Rough figures, taken from calculations and perturbed at random.

The entry for the hydrogen interstitial at the interface between In$_{0.5}$Al$_{0.5}$As and the In$_{0.5}$Ga$_{0.5}$As(001) substrate (areal density 1.44 × 10¹⁴ cm⁻²) records the approximate HSE energy of an interstitial in bulk In$_{0.5}$Al$_{0.5}$As relative to the main interface site as 0.26 eV.
With approximate HSE, the binding energy of the complex ($\mathrm{F_{O}}^{0}$ + $\mathrm{V_{O}}^{0}$ -> ($\mathrm{F_{O}}$–$\mathrm{V_{O}}$)$^{0}$, positive means attraction) for the oxygen vacancy next to oxygen-site fluorine ($\mathrm{V_{O}}$–$\mathrm{F_{O}}$) in bromellite (beryllium oxide) is 0.69 eV.
Here the binding energy of the complex (neutral defects, positive means attraction) for zinc-site silicon next to zinc-site silver ($\mathrm{Si_{Zn}}$–$\mathrm{Ag_{Zn}}$) in zincite (zinc oxide) is given by approximate HSE as about 2.26 eV.
Our approximate r²SCAN+rVV10 estimate of the interfacial work of separation for Sn(100) on LiF(001) (rock salt structure) (remark: this method failed a lab check: a work of adhesion's change between two substrates) is about 0.2 J m-2.
Approximate r²SCAN interfacial segregation energy relative to bulk Si$_{0.75}$Ge$_{0.25}$ for Bi in place of Ge or Si at the interface of Si0.75Ge0.25 on Si(110) (0.6×10¹⁴ per cm²) (remark: the alloy is an ordered stand-in): about 0.03 eV.
Question: For nitrogen-site oxygen next to nitrogen-site oxygen ($\mathrm{O_{N}}$–$\mathrm{O_{N}}$) in h-boron nitride, what is the binding energy of the complex (neutral defects, positive means attraction) in approximate HSE? Answer: 1.8 eV.
What does approximate r²SCAN+rVV10 give for the energy per unit area to separate the interface into unrelaxed slabs of Pd(111)/1L-MoSi$_2$N$_4$? about 0.8 J m-2.
Our approximate r²SCAN estimate of the lowest energy found at a separation of 4.81 Å relative to the nearest-neighbor pair (charge state 0) for the oxygen vacancy next to zirconium-site calcium ($\mathrm{V_{O}}$–$\mathrm{Ca_{Zr}}$) in monoclinic zirconium dioxide is about 0.78 eV.
Here the (+1/0) defect level above the top of the valence band for Hf on Si's site next to N on O's site in alpha-quartz SiO2 (P3221) is given by approximate HSE as 1.85 eV.
Entry for Sb incorporated on Ge or Si sites at the boundary between the Si$_{0.5}$Ge$_{0.5}$ layer and the underlying Si(001) (areal density 1.69 × 10¹⁴ cm⁻²) (remark: the alloy is an ordered stand-in): approximate HSE interfacial segregation energy relative to bulk Si$_{0.5}$Ge$_{0.5}$ = about -0.1 eV.
Approximate PBE0 | gallium-site zinc next to oxygen-site sulfur ($\mathrm{Zn_{Ga}}$–$\mathrm{S_{O}}$) in monoclinic gallium(III) oxide (remark: S_O–Zn_Ga(+5) can rearrange into a lower defect; S_O–Zn_Ga(+5) has rearranged away from the named sites; S_O–Zn_Ga(+5) may not be converged; the host may rearrange around S_O–Zn_Ga(+5)) | (+5/+3) defect level above the top of the valence band | 1.62 eV
Here the E$_a$ for diffusion for vacancy-mediated indium diffusion on the tantalum sublattice in tantalum (Im-3m, cubic, bcc) is given by approximate r²SCAN as 3.7 eV.
The approximate PBE0 result for the binding energy of the complex ($\mathrm{N_{O}}^{+4}$ + $\mathrm{V_{O}}^{+2}$ -> ($\mathrm{N_{O}}$–$\mathrm{V_{O}}$)$^{+6}$, positive means attraction) of the oxygen vacancy next to oxygen-site nitrogen ($\mathrm{V_{O}}$–$\mathrm{N_{O}}$) in cubic indium(III) oxide (remark: the host may rearrange around N_O–v_O(+6); N_O–v_O(+6) may not be converged) is -1.89 eV.
Method: approximate HSE; property: (+1/-1) defect level below the bottom of the conduction band; structure: hydrogen at an interstitial site next to nitrogen-site phosphorus ($\mathrm{H_{i}}$–$\mathrm{P_{N}}$) in α-gallium nitride; value: about 0.07 eV.
